## FeBiSe (102) (space group Pbca, no. 61)
ML-r2SCAN meta-GGA results
r²SCAN ΔE_ads(H): 0.08 eV

## TiTaC (space group Pnma), (210) surface
ML-RPBE results
ΔE_S (RPBE): -3.16 eV

## S3O4 (201) (space group Cmmm, no. 65)
ML-RPBE results
ΔE_O (RPBE): 1.93 eV

## CuHf4Ge (101) (space group I422, no. 97)
ML-RPBE results
ΔE_O (RPBE): -3.09 eV

## Ru7Ta9 (111) (space group Pm-3m, no. 221)
ML-r2SCAN meta-GGA results
r²SCAN ΔE_ads(C): 0.89 eV

## La3CuSn2 (space group P-421m), (100) surface
an ML model of the study of adsorption in HSE06+D4 (starting from r2SCAN's structures) results
ΔE_ads of H (HSE06-D4): -1.02 eV

## Sc2Si2O7 (scandium disilicate) (space group Fd-3m, no. 227), (111) slab
ML-RPBE results
ΔE_H (RPBE): 0.37 eV

## CoScB4 (041) (space group Pbam, no. 55)
ML-r2SCAN meta-GGA results
r²SCAN ΔE_ads(H): -1.01 eV

## Fe16V3Ti15As18N2 (010) (space group Cm, no. 8)
ML-RPBE results
ΔE_N (RPBE): -1.19 eV

## ZnRh2Ti (112) (space group I4/mmm, no. 139)
an ML model of the study of adsorption in HSE06 (starting from r2SCAN's structures) results
CO adsorption energy (HSE06): -1.86 eV

## Fe2U3Ge7 (151) (space group Cmmm, no. 65)
ML-RPBE results
OH adsorption energy (RPBE): -1.23 eV

## Hg4Nb3Ta (110) (space group Pm-3m, no. 221)
ML-r2SCAN meta-GGA results
CH3 adsorption energy (r2SCAN): -0.06 eV